# ML estimates for real and hypothetical materials (not calculations)

Calculations on the V–S exchange defect in V2Sr3O3S4 in P6_3 (charge: 0) with ML-r2SCAN+U yield an E_f (close antisite pair) of 5.6 eV.